Estimated by a model fitted to DFT

We ran ML-r²SCAN+rVV10 on antifluorite Ir$_{2}$P(100) grown on orthorhombic Sb$_{2}$S$_{3}$(100) (remark: this method failed a lab check: work of separation) and found that its work of separation is 2.25 J/m2.
We ran ML-r²SCAN+rVV10 on C15 YPt$_{2}$(110) grown on cubic CaTe(100) (remark: this method failed a lab check: work of separation) and found that its work of separation is 1.35 J/m2.
We ran ML-r²SCAN+rVV10 on MoSi2-type OsAl$_{2}$(001) grown on trigonal HfSe$_{2}$(0001) and found that its work of separation is 0.99 J/m2.
We ran ML-r²SCAN+rVV10 on P-62m Pd2Si(11-21) on C2/m ZnV2O6(201) (remark: this method failed a lab check: work of separation) and found that its work of separation is 1.02 J/m2.
We ran ML-r²SCAN+rVV10 on β-W(100) grown on cubic LaPt$_{2}$(100) and found that its work of separation is 3.85 J/m2.
We ran ML-r²SCAN+rVV10 on P-31m Li2ZrF6(10-11) on F-43m BAs(110) and found that its work of separation is 0.51 J/m2.
We ran ML-r²SCAN+rVV10 on A15 Nb$_{3}$Te(111) grown on trigonal SrMg$_{2}$N$_{2}$(0001) (remark: this method failed a lab check: work of separation) and found that its work of separation is 2.5 J/m2.
When molybdenum disilicide-type WSi$_{2}$(110) covered by Cu$_{3}$Au(111) is calculated with ML-r²SCAN+rVV10 (remark: this method has passed no lab check, and failed one on pairs that react), the work of separation is 3.16 J/m2.
We ran ML-r²SCAN+rVV10 on P213 PdGa(100) on Fm-3m Pd(100) and found that its work of separation is 3.44 J/m2.
We ran ML-r²SCAN+rVV10 on hexagonal Ta$_{3}$AlC$_{2}$(0001) grown on tetragonal CaMoO$_{4}$(101) (remark: this method failed a lab check: work of separation) and found that its work of separation is 1.39 J/m2.
When cubic InSb(100) grown on cubic NaBr(100) is calculated with ML-r²SCAN+rVV10, the work of separation is 0.21 J/m2.
We ran ML-r²SCAN+rVV10 on N-terminated ε-Fe2N-type Ta$_{2}$N(0001) covered by CuPd(110) (remark: this method has passed no lab check, and failed one on pairs that react) and found that its work of separation is 2.23 J/m2.
When monoclinic HfSe$_{3}$(001) grown on tetragonal BaWO$_{4}$(101) is calculated with ML-r²SCAN+rVV10, the work of separation is 0.27 J/m2.
We ran ML-r²SCAN+rVV10 on hexagonal VB$_{2}$(10$\bar{1}$2) grown on hexagonal Ru(10$\bar{1}$1) and found that its work of separation is 4.89 J/m2.
When perovskite Ti$_{3}$AlC(100) grown on rhombohedral Ni$_{3}$Se$_{2}$(10$\bar{1}$1) is calculated with ML-r²SCAN+rVV10, the work of separation is 3.15 J/m2.
When CrB-type TaB(101) covered by Ba(110) is calculated with ML-r²SCAN+rVV10 (remark: this method has passed no lab check, and failed one on pairs that react), the work of separation is 1.75 J/m2.
We ran ML-r²SCAN+rVV10 on fcc Ag(111) grown on hexagonal CaIn$_{2}$P$_{2}$(0001) (remark: this method failed a lab check: work of separation) and found that its work of separation is 1.97 J/m2.
We ran ML-r²SCAN+rVV10 on B-terminated CuAl2-type Ta$_{2}$B(001) covered by Ir(111) (remark: this method has passed no lab check, and failed one on pairs that react) and found that its work of separation is 5.24 J/m2.
When rhombohedral Bi(0001) grown on AuCu3-type TmIn$_{3}$(100) is calculated with ML-r²SCAN+rVV10, the work of separation is 0.94 J/m2.
When R-3m LiPb(11-20) on Cmcm YGe(001) is calculated with ML-r²SCAN+rVV10, the work of separation is 1.09 J/m2.
We ran ML-r²SCAN+rVV10 on P6/mmm SrAg5(0001) on Pm-3m PrMg(110) and found that its work of separation is 1.84 J/m2.
We ran ML-r²SCAN+rVV10 on tetragonal Nb$_{5}$Ge$_{3}$(211) grown on rhombohedral Pd$_{20}$Te$_{7}$(11$\bar{2}$0) and found that its work of separation is 3.39 J/m2.
When Pm-3m RuAl(100) on P63/mmc Er(0001) is calculated with ML-r²SCAN+rVV10, the work of separation is 4.94 J/m2.
When CsCl-type TmTl(100) grown on kesterite Cu$_{2}$ZnSnS$_{4}$(100) is calculated with ML-r²SCAN+rVV10 (remark: this method failed a lab check: work of separation), the work of separation is 3.31 J/m2.
We ran ML-r²SCAN+rVV10 on trigonal Ni$_{2}$In$_{3}$(10$\bar{1}$0) grown on CsCl-type HoHg(111) and found that its work of separation is 2.79 J/m2.
We ran ML-r²SCAN+rVV10 on trigonal HfTe$_{2}$(0001) grown on rhombohedral Bi(01$\bar{1}$2) and found that its work of separation is 0.3 J/m2.
When P63/mcm Ti5Si3(10-10) on P4/mbm Hf3Si2(100) is calculated with ML-r²SCAN+rVV10, the work of separation is 3.63 J/m2.
When C15 ZrW$_{2}$(111) grown on cubic InSb(111)A is calculated with ML-r²SCAN+rVV10 (remark: this method failed a lab check: work of separation), the work of separation is 3.21 J/m2.
We ran ML-r²SCAN+rVV10 on CsCl-type TbZn(111) grown on orthorhombic SrCaGe(100) (remark: this method failed a lab check: work of separation) and found that its work of separation is 1.61 J/m2.
When Pm-3m CsCl(110) on P-4m2 AlInAs2(100) [zincblende (110)] is calculated with ML-r²SCAN+rVV10, the work of separation is 0.37 J/m2.
We ran ML-r²SCAN+rVV10 on rhombohedral Al$_{2}$O$_{3}$(01$\bar{1}$2) grown on orthorhombic Sr$_{2}$Si(100) and found that its work of separation is 1.03 J/m2.
When bcc Ta(110) grown on rhombohedral LiTaO$_{3}$(11$\bar{2}$0) is calculated with ML-r²SCAN+rVV10 (remark: this method failed a lab check: work of separation), the work of separation is 2.43 J/m2.